CrB on InAs(110) was studied in ML-r2SCAN with HSE06 band edges (remark: this method failed a lab check), where its n-type barrier height equals -0.61 eV.
IrSn on 6H-SiC(0001) was studied in ML-r2SCAN with HSE06 band edges (remark: this method failed a lab check), where its n-type barrier height equals 1.34 eV.
AuIn2 on GaAs(001) was studied in ML-r2SCAN with HSE06 band edges (remark: this method failed a lab check), where its n-type barrier height equals 0.81 eV.
the interface between VNi2Ga and InAlP2(001) was studied in ML-r2SCAN with HSE06 band edges (remark: this method failed a lab check), where its n-type barrier height equals 0.95 eV.